Rough figures, taken from calculations and perturbed at random

## Mg1 O1, defect pair of substitutional Na on the Mg site and substitutional Ti on the Mg site (Na_Mg–Ti_Mg)
approximate HSE06 results
transition level above valence band (0/-1): 5.4 eV

## hexagonal GeO2, defect pair of the H interstitial and the H interstitial (H_i–H_i)
approximate HSE06 results
transition level above valence band (+2/0): 3.42 eV

## Si2N2O [Cmc21], C on N's site next to a vacancy of O
approximate HSE06 results
transition level above valence band (+1/0): 2.28 eV

## 4H-SiC, defect pair of C on the Si site and C on the Si site (C_Si–C_Si)
approximate HSE06 results
transition level above valence band (+1/0): -0.35 eV